ML estimates for possibly hypothetical materials (not simulated directly).

Formula  Method  Unrelaxed W_sep [J/m²]
single-layer MoSi2N4/iridium (111)  ML-r2SCAN+rVV10  0.50
single-layer gallium selenide/Ti3C2Cl2  ML-r2SCAN+rVV10  0.23
single-layer bismuth oxychloride/vanadium nitride (100)  ML-r2SCAN+rVV10  0.42
single-layer WSSe (Se side down)/silver (110)  ML-r2SCAN+rVV10  0.67
single-layer tin diselenide/magnesium (10-10)  ML-r2SCAN+rVV10  5.85
single-layer antimonene/silver (100)  ML-r2SCAN+rVV10  0.89
single-layer gallium telluride/titanium ditelluride  ML-r2SCAN+rVV10  0.24
single-layer tin disulfide/zirconium ditelluride  ML-r2SCAN+rVV10  0.22